Approximate values from a learned model for known or invented materials (not first-principles results)

Task: estimate the ML-DFT (r2SCAN) result for Ti₂CaTeO₈ (space group #12).
Answer: static permittivity 19

Task: estimate the ML-r²SCAN0 result for Al₄Ba₃O₉ (space group #146).
Answer: static permittivity 10

Q: What does ML-DFT (r2SCAN) give for InAl₂P₃H₆O₁₂ (space group #12)?
A: The static permittivity is 6.4.

Q: What does ML-DFT (r2SCAN) give for AgCe₂Li₃S₆ (space group #12)?
A: The static permittivity is 28.